# Machine-learning estimates for materials that may not exist

ML-r2SCAN+rVV10 run on W (110) on top of Nb2C (0001) (remark: this method failed a lab check) finished: work of separation = 5.87 J/m²
ML-r2SCAN+rVV10 run on CoAl (110) on top of WC-terminated W2C (110) (remark: this method failed a lab check) finished: work of separation = 3.96 J/m²